Machine-learning estimates, not calculations

Within ML-estimated r2SCAN+rVV10, a film of P63/mmc Zr(10-10) on I-42d ZnSiAs2(110) (remark: this method failed a lab check: work of separation) is found to have a work of separation of 2.94 J/m².
Within ML-estimated r2SCAN+rVV10, Pm-3m NdCd(111) on P-3m1 MgCl2(0001) (remark: this method failed a lab check: work of separation) is found to have a work of separation of 0.28 J/m².
Within ML-estimated r2SCAN+rVV10, a film of P4/mmm NbIr(101) on Pnma PtGe(011) is found to have a work of separation of 2.94 J/m².
a film of P-3m1 La2O3(0001) on Fm-3m K2Te(111) was studied in ML-estimated r2SCAN+rVV10, where its work of separation equals 0.29 J/m².
a film of P6/mmm TaB2(10-11) on Fd-3m ZnGa2O4(110) was studied in ML-estimated r2SCAN+rVV10 (remark: this method failed a lab check: work of separation), where its work of separation equals 1.46 J/m².
a film of Pm-3m Ti3AlN(100) on Fm-3m CaTe(100) was studied in ML-estimated r2SCAN+rVV10 (remark: this method failed a lab check: work of separation), where its work of separation equals 0.8 J/m².
Within ML-estimated r2SCAN+rVV10, a film of Pm-3m ScPt3(110) on P6/mmm YB2(10-10) is found to have a work of separation of 5.55 J/m².
a film of P-62m CaP(10-10) on R-3m RbErO2(10-14) was studied in ML-estimated r2SCAN+rVV10, where its work of separation equals 0.92 J/m².
Within ML-estimated r2SCAN+rVV10, Sc(0001) deposited on NbB(010) (remark: this method has passed no lab check, and failed one on pairs that react) is found to have a work of separation of 3.85 J/m².
Within ML-estimated r2SCAN+rVV10, a film of Pcca BiGaO3(001) on C2/m ZnV2O6(201) is found to have a work of separation of 0.88 J/m².
a film of Im-3m Cr(100) on P4/nmm Ta2Se(001) was studied in ML-estimated r2SCAN+rVV10, where its work of separation equals 1.22 J/m².
a film of I4/mmm Hf3Te2(001) on F-43m GaSb(110) was studied in ML-estimated r2SCAN+rVV10 (remark: this method failed a lab check: work of separation), where its work of separation equals 0.27 J/m².
Within ML-estimated r2SCAN+rVV10, a film of P4/nmm ZrS(001) on R-3c Ga2O3(0001) (remark: this method failed a lab check: work of separation) is found to have a work of separation of 0.65 J/m².
Within ML-estimated r2SCAN+rVV10, a film of I41/amd Sn(100) on P6/mmm ThNi2(10-10) is found to have a work of separation of 2.75 J/m².
a film of Pmc21 ScAlN2(100) [wurtzite (11-20)] on Pnma GeSe(100) was studied in ML-estimated r2SCAN+rVV10, where its work of separation equals 1.27 J/m².
Fm-3m Ag(111) on Pm-3m VRh3(110) was studied in ML-estimated r2SCAN+rVV10, where its work of separation equals 2.73 J/m².
Within ML-estimated r2SCAN+rVV10, Co(0001) on NiSi(210) (MnP structure) (remark: this method has passed no lab check, and failed one on pairs that react) is found to have a work of separation of 3.54 J/m².
Pnnm Pd2B(101) on P63mc ZnO(11-20) was studied in ML-estimated r2SCAN+rVV10 (remark: this method failed a lab check: work of separation), where its work of separation equals 1.46 J/m².
Within ML-estimated r2SCAN+rVV10, I4/mmm TiAl3(001) on Pm-3m TbZn(100) is found to have a work of separation of 2.94 J/m².
Within ML-estimated r2SCAN+rVV10, a film of P42/mnm CrO2(100) on P-3m1 CaCd2Sb2(10-11) (remark: this method failed a lab check: work of separation) is found to have a work of separation of 1.16 J/m².
P63/mmc Er(10-11) on I4/mmm NbGa3(101) was studied in ML-estimated r2SCAN+rVV10, where its work of separation equals 3.15 J/m².
Within ML-estimated r2SCAN+rVV10, Pm-3m YAg(100) on P6/mmm YB2(10-10) is found to have a work of separation of 4.73 J/m².
a film of Pm-3m Sc3InN(111) on P63/mmc Er(10-11) was studied in ML-estimated r2SCAN+rVV10, where its work of separation equals 2.8 J/m².
Fm-3m NbN(100) on Pm-3m SrTl(111) was studied in ML-estimated r2SCAN+rVV10, where its work of separation equals 1.21 J/m².